Approximate values from a learned model for materials that may not exist:

When an Al0.0625In0.9375As/In0.375Al0.625As0.5Sb0.5 heterostructure, (001) orientation, at the in-plane lattice constant of InAs0.8125Sb0.1875 is calculated with ML-HSE06 + spin-orbit coupling (remark: this method failed a lab check), the ΔEv (In0.9375Al0.0625As relative to In0.375Al0.625As0.5Sb0.5) is -0.11 eV.

When CdS0.4375Se0.5625/AlAs0.375Sb0.625 on In0.5Al0.5As(001) is calculated with ML-HSE06 + spin-orbit coupling (remark: this method failed a lab check), the ΔEv (CdS0.4375Se0.5625 relative to AlAs0.375Sb0.625) is -1.25 eV.

We ran ML-HSE06 + spin-orbit coupling on Si0.09375Ge0.90625/Si0.53125Ge0.46875 on Si0.75Ge0.25(001) (remark: this method failed a lab check) and found that its ΔEv (Si0.09375Ge0.90625 relative to Si0.53125Ge0.46875) is 0.47 eV.

We ran ML-HSE06 + spin-orbit coupling on an Al0.125Ga0.875As0.5625Sb0.4375/Ga0.4375Al0.5625As heterostructure, (001) orientation, at the in-plane lattice constant of GaAs (remark: this method failed a lab check) and found that its ΔEv (Al0.125Ga0.875As0.5625Sb0.4375 relative to Al0.5625Ga0.4375As) is 0.89 eV.

We ran ML-HSE06 + spin-orbit coupling on CdSe/Zn0.5Cd0.5Se0.6875Te0.3125 on Cd0.0625Mg0.9375Se(110) (remark: this method failed a lab check) and found that its ΔEv (CdSe relative to Zn0.5Cd0.5Se0.6875Te0.3125) is -0.32 eV.

We ran ML-HSE06 + spin-orbit coupling on a Ge0.125Si0.875/In0.4375Ga0.5625As0.3125P0.6875 heterostructure, (001) orientation, at the in-plane lattice constant of Si (remark: this method failed a lab check) and found that its ΔEv (Si0.875Ge0.125 relative to In0.4375Ga0.5625As0.3125P0.6875) is -0.17 eV.

We ran ML-HSE06 + spin-orbit coupling on a ZnO/In0.3125Al0.625Ga0.0625N heterostructure, (10−10) orientation, at the in-plane lattice constant of ZnO (remark: this method failed a lab check) and found that its ΔEv (ZnO relative to In0.3125Al0.625Ga0.0625N) is 0.10 eV.

When a Sn0.09375Ge0.90625/In0.125Al0.875As0.6875Sb0.3125 heterostructure, (001) orientation, at the in-plane lattice constant of GaP0.5Sb0.5 is calculated with ML-HSE06 + spin-orbit coupling (remark: this method failed a lab check), the ΔEv (Ge0.90625Sn0.09375 relative to In0.125Al0.875As0.6875Sb0.3125) is 0.69 eV.